Values estimated by a neural network for materials that may not exist

ML-DFT-HSE06 run on Bi2O2BrCl (P4mm, #99) finished: estimated electronic band gap = 3.16 eV
ML-DFT-r2SCAN run on glassy Al-Si-Sc-O (cation ratio Al:Si:Sc = 70:21:9) (remark: a learned potential made the glass) finished: per-atom formation energy = -3.13 eV per atom